| compound | symmetry | functional | effective mass of electrons [m_e] |
|---|---|---|---|
| RaInAlSe4 | P4/nbm | ML-r2SCAN+rVV10, without spin-orbit coupling, over all directions | 0.31 |
| H3 O6 P1 Ra2 | P-62m | ML-DFT-r2SCAN | 0.45 |
| NbVRu2Ge2 | Pm | ML-DFT-r2SCAN | 0.34 |
| Br16 K2 Pb3 Rb2 Sr3 | P21 | ML-r2SCAN+rVV10 | 1.10 |
| Cl6 Ta1 Tl2 | I4/mmm | ML-r2SCAN+rVV10 | 2.01 |
| Ir1 Li4 O6 Tc1 | C2 | ML-DFT-r2SCAN | 9.0 |
| C1 I4 Sn4 | C2/m | ML-r2SCAN+rVV10 | 0.31 |
| RuOsSi3 | Pbcn | ML-DFT-r2SCAN | 0.94 |